Estimated by a model fitted to DFT

1. BaTe₃(100) on top of GeSe(100): ML-predicted r2SCAN+rVV10 separation work 0.24 J m⁻²
2. NbRu(110) on top of Pd(110): ML-predicted r2SCAN+rVV10 separation work 4.74 J m⁻²
3. ZrSi(001) on top of Pt₂Ge(11-21): ML-predicted r2SCAN+rVV10 separation work 3.95 J m⁻²
4. tetragonal PbTiO₃(100) on top of AlAs(100): ML-predicted r2SCAN+rVV10 separation work 1.86 J m⁻²
5. SiO₂(001) (α-cristobalite structure)–Ti(0001) interface: ML-predicted r2SCAN+rVV10 (remark: this method failed a lab check: a work of adhesion's change between two substrates) ideal work of separation (W_sep) 3.41 J m⁻²
6. NiB(010) on top of hexagonal Si₃N₄(10-10): ML-predicted r2SCAN+rVV10 (remark: this method failed a lab check: work of separation) separation work 1.91 J m⁻²
7. Hf₅Si₃(10-10) on top of Sr₂Ru₃O₁₀(10-1): ML-predicted r2SCAN+rVV10 separation work 6.19 J m⁻²
8. TiB₂(10-11) on top of TiS₃(001): ML-predicted r2SCAN+rVV10 (remark: this method failed a lab check: work of separation) separation work 1.74 J m⁻²
9. Ir(001) on B-ended Mo2B(001) (CuAl2 structure): ML-predicted r2SCAN+rVV10 (remark: this method has passed no lab check, and failed one on pairs that react) ideal work of separation (W_sep) 5.52 J m⁻²
10. LaPO₄(001) (monazite type)–Cu(111) interface: ML-predicted r2SCAN+rVV10 (remark: this method failed a lab check: a work of adhesion's change between two substrates) ideal work of separation (W_sep) 0.71 J m⁻²
11. P4/nmm TaMoN(001) on Im-3m K(100): ML-predicted r2SCAN+rVV10 separation work 0.58 J m⁻²
12. Ag₃AsS₄(010) on top of LaNbO₄(22-1): ML-predicted r2SCAN+rVV10 separation work 0.74 J m⁻²
13. NbTe₂(20-1) on top of Pt₆Si₅(001): ML-predicted r2SCAN+rVV10 separation work 1.42 J m⁻²
14. ZrPtGe(001) on top of TaB(010): ML-predicted r2SCAN+rVV10 separation work 4.48 J m⁻²
15. Ag₃Sn(100) on top of MoSe₂(0001): ML-predicted r2SCAN+rVV10 (remark: this method failed a lab check: work of separation) separation work 0.52 J m⁻²
16. Im-3m Ta(110) on Pbam Y4C5(100): ML-predicted r2SCAN+rVV10 separation work 2.22 J m⁻²
17. Sr₃GeO(001) on top of CsAu(110): ML-predicted r2SCAN+rVV10 separation work 0.66 J m⁻²
18. In(101) on NbB(111) (CrB structure): ML-predicted r2SCAN+rVV10 (remark: this method has passed no lab check, and failed one on pairs that react) ideal work of separation (W_sep) 2.33 J m⁻²
19. CeO₂(110) on top of CaGeN₂(110): ML-predicted r2SCAN+rVV10 separation work 1.79 J m⁻²
20. Cmcm ScGe(001) on F-43m GaAs(100): ML-predicted r2SCAN+rVV10 (remark: this method failed a lab check: work of separation) separation work 1.36 J m⁻²
21. P-4m2 Ga2AsP(100) [zincblende (110)] on P63/mmc CuScO2(11-22): ML-predicted r2SCAN+rVV10 separation work 1.2 J m⁻²
22. Y₂C(0001) on top of Ni₂Ge(100): ML-predicted r2SCAN+rVV10 separation work 2.99 J m⁻²
23. PtSi(011) on top of tetragonal HfO₂(001): ML-predicted r2SCAN+rVV10 (remark: this method failed a lab check: work of separation) separation work 1.42 J m⁻²
24. InSe(0001) [P6₃/mmc] on top of KDyS₂(0001): ML-predicted r2SCAN+rVV10 separation work 0.23 J m⁻²
25. Nb₅N₆(10-10) on top of Hf₃Ge₂(100): ML-predicted r2SCAN+rVV10 separation work 4.29 J m⁻²
26. PrMg₂(111) on top of ZrW₂(111): ML-predicted r2SCAN+rVV10 separation work 3.34 J m⁻²
27. Cu₂CdSiSe₄(010) on top of InS(010): ML-predicted r2SCAN+rVV10 separation work 0.34 J m⁻²
28. CaMg₂Sb₂(0001) on top of MgSiAs₂(110): ML-predicted r2SCAN+rVV10 separation work 0.73 J m⁻²
29. La₂Hf₂O₇(110) on top of KF(100): ML-predicted r2SCAN+rVV10 separation work 0.65 J m⁻²
30. YVO₄(110) (zircon type)–Tl(0001) interface: ML-predicted r2SCAN+rVV10 (remark: this method failed a lab check: a work of adhesion's change between two substrates) ideal work of separation (W_sep) 0.47 J m⁻²
31. ScNi₂(100) on top of YPtSb(110): ML-predicted r2SCAN+rVV10 (remark: this method failed a lab check: work of separation) separation work 2.49 J m⁻²
32. Na(110) on top of AlWO₄(20-1): ML-predicted r2SCAN+rVV10 (remark: this method failed a lab check: work of separation) separation work 1.66 J m⁻²